These calculated values have been blurred a little, so none is exact

formula & symmetry & case & method & remark & result \\
\hline
wurtzite BeO & P63mc & B on Be's site next to a vacancy of Be & approximate HSE & - & (+/0) thermodynamic transition level above the valence band edge 1.05 eV \\
C & Fd-3m & C vacancy & approximate HSE & - & (-/2-) thermodynamic transition level above the valence band edge 4.42 eV \\
cubic diindium trioxide & - & interstitial F atom paired with Zn replacing In & approximate HSE & Zn_In–F_i(0) can rearrange into a lower defect; the host may rearrange around Zn_In–F_i(0); Zn_In–F_i can rearrange into a lower defect & (0/-) thermodynamic transition level above the valence band edge 0.6 eV \\
quartz (silicon(IV) oxide) & P3221, No. 154 & F replacing O paired with C replacing O & approximate HSE & C_O–F_O(0) has rearranged away from the named sites; C_O–F_O(-1) has rearranged away from the named sites & (0/-) thermodynamic transition level above the valence band edge 4.47 eV \\
sapphire (aluminum(III) oxide) & - & Zn replacing Al paired with Zn replacing Al & approximate HSE & - & (+/0) thermodynamic transition level above the valence band edge 0.61 eV \\
monoclinic hafnium(IV) oxide & P21/c, No. 14 & O interstitial & approximate HSE & - & (+/0) thermodynamic transition level above the valence band edge 1 eV \\
zinc-blende SiGe & F-43m, No. 216 & vacant Si site, compositionally ordered alloy & approximate HSE & - & (2-/3-) thermodynamic transition level above the valence band edge 1.29 eV \\
monoclinic ZrO2 & P21/c & Ti on Zr's site next to interstitial O & approximate HSE & - & (2+/+) thermodynamic transition level above the valence band edge 0.75 eV \\
cubic Y2O3 & Ia-3 & Hf on Y's site next to a vacancy of O & approximate HSE & at or just beyond a band edge in HSE06 & (2-/3-) thermodynamic transition level above the valence band edge 6.43 eV \\